# Estimates from a network trained on simulations (not simulated directly)

crystal  symmetry  theory  energy by which FM order is favored over the best competing order [meV per magnetic atom]
Ni₂VTe₃  P6₃/mmc  ML-r2SCAN+rVV10  -36
Ba₄Cr₂CuAgO₁₂  Pnma  ML-DFT (r2SCAN)  -20
Cu₃TiO₅  P1̄  ML-DFT (r2SCAN)  -38
HfNiPdZn  F4̄3m  ML-DFT (r2SCAN)  1